Formula; Symmetry; Method; Remark; Result
O4ScV (1 1 0) surface; I41/amd, #141; ML-DFT (r2SCAN); -; E_surf 0.8 J m⁻²
Pb contact on ZnO (000-1); -; ML-r²SCAN with HSE06 band edges; this method failed a lab check; φBn 0.5 eV
GdMg3N3; P63/mmc; ML-DFT (r2SCAN); -; ε(0) 22
F-43m ZnSe (110)/I-42d CuInS2 (101) heterostructure; -; ML-r²SCAN+rVV10 with HSE06 band edges; -; valence band step from CuInS2 to ZnSe -0.5 eV